Values estimated by a neural network:

formula  symmetry  case  theory  remark  result
samarium dioxymonocarbonate  Iba2, orthorhombic  -  ML-evGW0  4f levels left out  estimated VBM–CBM gap 7.18 eV
HoSe2  Immm  -  ML-r²SCAN  -  ρ(300 K) 33.0 μΩ cm
InSn2BiS7  I-43m, cubic  -  ML-r²SCAN  -  electronic part of the relative permittivity at the r²SCAN level 7.63
Re3Be gate on a-SiO2  -  -  ML-r²SCAN  a learned potential made the glass; this method failed a lab check  effective workfunction Φ_eff 4.17 eV
BaCaCr2O8  P-4m2, tetragonal  -  ML-r2SCAN+U  -  modulus of elasticity in shear 20.8 GPa
Ag2GaAlSe4  I-4, tetragonal  -  ML-GW (G0W0@r2SCAN)  -  estimated VBM–CBM gap 2.04 eV
Al2AgAuSe4  P-1, triclinic  -  ML-r2SCAN+rVV10  -  mh* 0.88 m₀
Mg4V3Cu3 (103) surface  I4/mmm, tetragonal  -  ML-RPBE  -  RPBE adsorption energy of OOH 1.92 eV
Y5Mg4Ru  P4/mmm  -  ML-r²SCAN  -  formation energy per atom -0.17 eV per atom
Hf2Zr2Os2PdPtSb4 (20-3) surface  C2, monoclinic  from the bulk band edges  ML-r²SCAN  -  VBM depth below vacuum 4.31 eV
Rh3Ag gate on a-ZrO2  -  -  ML-r²SCAN  a learned potential made the glass  work per unit area to separate the interface without relaxation 1.13 J m⁻²
BiNbO4(010) (Pnna) covered by ZrO2(001) (P42/nmc)  -  -  ML-r2SCAN+rVV10 with HSE06 band edges  -  valence-band offset (ZrO2 minus BiNbO4) -2.00 eV
CaMgTi8Rh10  P4/mmm, tetragonal  -  ML-r²SCAN  -  K0 163 GPa
Nb(100)/monolayer h-BN contact  -  -  ML-r2SCAN+rVV10 with HSE06 band edges  this method failed a lab check  n-type Schottky barrier height 1.64 eV
Rb2CaH4(001) (I4/mmm) covered by BiFeO3(11-20) (R3c)  -  -  ML-r2SCAN+rVV10 with HSE06 band edges  -  valence-band offset (BiFeO3 minus Rb2CaH4) -0.30 eV
Im-3m K(110) on Pbam PbZrO3(001)  -  -  ML-r2SCAN+rVV10 with HSE06 band edges  this method failed a lab check  n-type Schottky barrier height -0.07 eV